Estimated by a model fitted to DFT

{"formula": "AlAs", "case": "Mg_Al-Li_i complex", "xc": "ML-hybrid DFT (HSE06)", "pair binding energy (positive means attraction) for (Mg_Al–Li_i)^0 formed from Mg_Al^-1 + Li_i^+1 [eV]": 0.51}
{"formula": "TeZn", "case": "Mo–vacancy pair moving on the Zn sublattice, 2- charge state", "xc": "ML-estimated DFT (r2SCAN)", "migration barrier [eV]": 1.47}